Rough figures, taken from calculations and perturbed at random

[approximate HSE06] HfO2 in Pca21, interstitial O next to interstitial O: complex binding energy (energy released on pairing) for (Oᵢ-Oᵢ)⁰ from Oᵢ⁰ + Oᵢ⁰ = -0.16 eV
[approximate HSE06] GaAs, pair made of S at the As position and Cu at the Ga position: complex binding energy (energy released on pairing) for p-type limit, E_F = E_v = 0.45 eV